Machine-learning estimates (not calculations):

Calculations on tetragonal BaSc₂Zn (P4mm, #99) with ML-r2SCAN yield a resistivity times mean free path along best axis of 21.1 ×10⁻¹⁶ Ω m².
With ML-r2SCAN, we obtain for orthorhombic ZrS (zirconium monosulfide) (Fmmm, #69) a resistivity times mean free path along best axis of 31.2 ×10⁻¹⁶ Ω m².